Approximate values from a learned model for possibly hypothetical materials (not calculations)

[ML-r2SCAN] Ca3Gd3Mg4Ni2Au4 in P4/nmm: figure of merit ρ0λ = 21.6 ×10⁻¹⁶ Ω m²